At the ML-DFT-r2SCAN level, Fe2CrV5 in R3m shows a real part of the relative permittivity at 633 nm of 2.
According to ML-DFT-r2SCAN, Pd2Zr2Sc in Immm has a real part of the relative permittivity at 633 nm of -6.
According to ML-DFT-r2SCAN, InEr3Ag2 in C2/c has a real part of the relative permittivity at 633 nm of -3.
According to ML-DFT-r2SCAN, CoGaPtRu in F-43m has a real part of the relative permittivity at 633 nm of 4.